Crystal & Theory & Remark & Ideal work of separation [J/m^2] \\
\hline
Ama2 Sr2GeS4(100) on P63/mmc MnAs(10-11), fit 3 & ML-r2SCAN+rVV10 & this method failed a lab check & 1.1 \\